Properties predicted by machine learning for possibly hypothetical materials (not calculations)

## Sr11Zn2Ag28Pd9 [C2/m], (11-2) surface
an ML model of the study of adsorption in HSE06+D4 (starting from r²SCAN+rVV10's structures) results
adsorption energy of CO by HSE06+D4: -1.25 eV

## La<sub>2</sub>Ir<sub>3</sub>Ge<sub>5</sub> [Ibam, #72], (110) surface
an ML model of the study of adsorption in HSE06+D4 (starting from r²SCAN+rVV10's structures) results
adsorption energy of O by HSE06+D4: -0.50 eV

## Hf<sub>3</sub>Ti<sub>2</sub>Si<sub>3</sub>B [P6<sub>3</sub>/mcm, #193], (11-20) surface
ML-RPBE results
adsorption energy of OH by RPBE: -1.85 eV

## Ta<sub>2</sub>Zn<sub>3</sub>Ir [Fd-3m, #227], (100) surface
an ML model of the study of adsorption in HSE06+D4 (starting from r²SCAN's structures) results
adsorption energy of HCOO by HSE06+D4: -3.34 eV